Mn7GeO16 in Cmmm, (661) surface / ML-r2SCAN+U / ionization energy 7.18 eV
FeF4 (iron tetrafluoride) in No. 43, 300 K / ML-r2SCAN+U / isotopically pure lattice thermal conductivity 2.30 W/(m K)
GeOsSe in No. 14 / ML-HSE06 / electronic permittivity 15.5
Ru2ZrAl in No. 225 / ML-r2SCAN / shear modulus 83 GPa
TaIr/diamond(110) Schottky junction / ML-r2SCAN with HSE06 band edges (remark: this method failed a lab check) / electron barrier 4.33 eV
amorphous Ta82Ti12Nb6 oxide / ML-r2SCAN+rVV10 (remark: a learned potential made the glass) / formation energy -3.05 eV/atom
amorphous Si90W10 at 2.429 g/cm³ / ML-r2SCAN+rVV10 (remark: a learned potential made the glass) / formation energy 0.26 eV/atom
glassy Ta0.38Y0.34Si0.28O2.02 / ML-r2SCAN (remark: a learned potential made the glass) / static dielectric constant 13.6
KSb in No. 14, C-for-Sb substitution (CSb) / ML-r2SCAN+rVV10 with HSE06 band edges (remark: further charges may be stable) / transition level above valence band (0/-1) 1.00 eV
amorphous SiO2/HfO2 stack with an oxide layer whose cations are 50% strontium and 50% niobium / ML-r2SCAN (remark: a learned potential made the glass; this method failed a lab check; the HfO2 is largely crystalline) / threshold shift -0.661 V
glassy Se0.47Ge0.31Si0.22 / ML-r2SCAN with HSE06's shift (remark: a learned potential made the glass; this method failed a lab check) / estimated Tauc gap 1.13 eV
Al(100)/ML GaS / ML-r2SCAN+rVV10 with HSE06 band edges (remark: this method failed a lab check) / electron barrier 0.84 eV
Nd3Al5O12 in Ia-3d, Al and Nd on each other's sites, charge: 0 / ML-r2SCAN / energy to exchange two nearby atoms 4.06 eV
Pm-3m TaIr3(110) on R3m MoS2(0001) / ML-r2SCAN+rVV10 (remark: this method failed a lab check) / work of separation 1.84 J/m²
(010)-oriented Fe2Ir3Si surface in No. 65 / ML-r2SCAN / adsorption energy of NH3 by r2SCAN -1.02 eV
SrZrO3 (strontium zirconate) in No. 63, (010) surface / an ML model of the study of adsorption in HSE06+D4 (starting from r2SCAN's structures) / adsorption energy of CO by HSE06+D4 -0.71 eV
La2RuAu3Al4 in P-4m2 / ML-r2SCAN / estimated band gap 0.00 eV
glassy Ge0.43Si0.29Sn0.19Ga0.09O1.96 / ML-r2SCAN+rVV10 (remark: a learned potential made the glass) / formation energy -2.06 eV/atom
Ti3Ru/amorphous ZrO2 gate stack, interfacial oxygen 7 nm⁻² / ML-r2SCAN (remark: a learned potential made the glass; this method failed a lab check) / effective work function 3.68 eV
Li2SnSe2S in No. 36, Fe-for-Sn substitution (FeSn), at the chemical potential limit most favorable to the defect / ML-r2SCAN+rVV10 with HSE06 band edges (remark: further charges may be stable) / formation energy with Fermi level in mid gap 0.82 eV
glassy Hf0.98La0.02O1.99 / ML-r2SCAN+rVV10 (remark: a learned potential made the glass) / formation energy -3.73 eV/atom
BaMoO3(100)/In2O3(100) stack, lattice match 2 / ML-r2SCAN+rVV10 with HSE06 band edges (remark: this method failed a lab check) / electron barrier -0.39 eV
Ni(H2AsO4)2·2H2O in No. 14 / ML-r2SCAN+U+rVV10 and HSE06 / static permittivity 5.65
MoSe2(0001) deposited on CuInS2(101) / ML-r2SCAN+rVV10 with HSE06 band edges / valence offset (film less substrate) 0.33 eV